Surrogate-model predictions for known or invented materials (not calculations):

At the ML-r2SCAN+rVV10 level, RbLiHgTe2 (I-4m2) shows an E_f of -0.87 eV/atom.
At the ML-r2SCAN+rVV10 level, SnGe3S4 (Pm) shows a m_e* of 0.38 m₀.
According to ML-DFT (r2SCAN), the platinum–magnesium anti-site defect pair in MgHfNiPt (F-43m) (charge: 0) has a formation energy of a close antisite pair of 1.68 eV.
According to an ML model of a dielectric-dependent hybrid + SOC, β-Al0.25In0.25Ga1.5O3/β-Al1.5In0.5O3 on β-Al0.25In0.25Ga1.5O3(010) (remark: this method failed a lab check) has a CBM of β-Al1.5In0.5O3 relative to β-Al0.25In0.25Ga1.5O3 of 0.82 eV.
At the ML-RPBE level, Co3V2Ga5(01-18) (R-3m) shows an adsorption energy of atomic hydrogen at the GGA-RPBE level of -0.41 eV.
According to ML-DFT (r2SCAN), amorphous Ni81Sr14Ta5 (remark: a learned potential made the glass) has a per-atom formation energy of 0.04 eV/atom.
According to ML-hybrid DFT (HSE06), BaNbSbO6 (Pm) has a high-frequency dielectric constant of 3.67.
According to ML-G0W0 with spin-orbit coupling, Cd8InTe6Se3 (P1) has an estimated bandgap of 0.81 eV.